Rough figures, taken from calculations and perturbed at random

* CaF2 (space group Fm-3m), Sn migration by the interstitial mechanism, fluorite-type, charge +2: approximate HSE06 (remark: r2SCAN's barrier changed by -0.37 eV from the smaller supercell to the larger, so it may not be converged in the cell's size) energy barrier for diffusion (excluding formation) (in all three dimensions) 2.25 eV
* orthorhombic YF3, Ag(i)(0), unpaired electrons: 1: approximate HSE06 migration barrier (along [0 1 0]) 0.36 eV
* monoclinic ZrO2, diffusing Mn interstitials in charge state +3, unpaired electrons: 4: approximate HSE06 migration barrier (along [1 0 1]) 2.72 eV
* Si (space group Fd-3m), O migration by the vacancy mechanism, diamond-cubic, on Si's site, paired with a vacancy of Si, charge -1, unpaired electrons: 1: approximate HSE06 (remark: The program warned of excitonic_instability at the lowest form or on the highest hop, so an electronic state may not be the lowest; In HSE06 the form with 3 unpaired electrons is 0.09 eV lower, and its own barrier is 2.28 eV) energy barrier for diffusion (excluding formation) (in all three dimensions) 2.33 eV